Values estimated by a neural network for real and hypothetical materials (not simulated directly).

[ML-r2SCAN+rVV10] TaN (110) contact to ML Bi₂Se₃: work per unit area to rigidly separate the interface = 4.51 J/m^2